Approximate values from a learned model for real and hypothetical materials.

At the ML-DFT-HSE06 level, the (11-1) MnSe2O5 surface (C2/c) (from the bulk band edges) shows an IP of 5.94 eV.